Task: estimate the ML-r²SCAN+rVV10 with HSE06 band edges result for tetragonal BaCu$_{2}$O$_{2}$(001) on a tetragonal InGaSb$_{2}$(100) [zincblende (110)] substrate.
Answer: valence band step from InGaSb$_{2}$ to BaCu$_{2}$O$_{2}$ -1.03 eV